Approximate values from a learned model (not first-principles results).

The neutral O vacancy in Sr₂LaReO₆ (I4/m, tetragonal) (O-rich growth conditions) was studied in ML-DFT (r2SCAN), where its defect formation energy equals 5.23 eV.
The neutral Sb vacancy in Pd₂MnSb (I4/mmm, tetragonal) (Sb-rich growth conditions) was studied in ML-DFT (r2SCAN), where its defect formation energy equals 1.28 eV.
Within ML-r²SCAN+rVV10, the neutral Se vacancy in AsSe (P2₁2₁2₁, orthorhombic) (Se-rich growth conditions) is found to have a defect formation energy of 1.18 eV.
Within ML-r²SCAN+rVV10, the neutral S vacancy in Y₄As₂S₃ (P2/m, monoclinic) (S-rich growth conditions) is found to have a defect formation energy of 4.62 eV.
A neutral P vacancy in Na4P2Se6 (Cmce) (P-rich) was studied in ML-r²SCAN+rVV10, where its defect formation energy equals 2.55 eV.
A neutral S vacancy in K2Sb4S7 (P21/c) (S-rich) was studied in ML-DFT (r2SCAN), where its defect formation energy equals 1.30 eV.
A neutral N vacancy in Ta25Mo5N29 (P4/m) (N-rich) was studied in ML-DFT (PBEsol), where its defect formation energy equals 0.46 eV.
A neutral Cr vacancy in CrPt2 (P21/c) (Cr-rich) was studied in ML-r²SCAN+U, where its defect formation energy equals 2.11 eV.